Approximate values from a learned model for real and hypothetical materials (not calculations)

We ran ML-r2SCAN+rVV10 with HSE06 band edges on the Ir (111)/YPO4 (100) interface and found that its n-SBH is 4.24 eV.
When the monoclinic Rh2AsAl3 (100) surface (space group C2, monoclinic) is calculated with ML-r2SCAN, the surface energy γ is 1.21 J m⁻².
When TiIr3 on ZnO(0001) is calculated with ML-r2SCAN, the specific interfacial energy is 0.00 J m⁻².
We ran ML-r2SCAN on a-Zr18.8Ta8.9Ti4.1O68.2 (remark: a learned potential made the glass) and found that its static dielectric constant ε_0 is 22.8.
When Al_Mg in orthorhombic magnesium orthosilicate (space group Pnma, orthorhombic) (in the growth that favours it most) is calculated with ML-r2SCAN with HSE06 band edges (remark: further charges may be stable), the defect formation energy at mid-gap is -0.24 eV.
We ran ML-r2SCAN+rVV10 on neutral V_Ru in tetragonal Zr5FeRu4 (space group P4/mmm, tetragonal) (Ru-rich) and found that its formation enthalpy is 2.21 eV.
When the (100) surface of LaYScMg (space group F-43m) is calculated with ML-RPBE, the Cl adsorption energy (RPBE) is -2.87 eV.
We ran ML-r2SCAN on orthorhombic Cu3Si3TeS5 (space group P212121, orthorhombic) and found that its average electron effective mass is 1.13 m_0.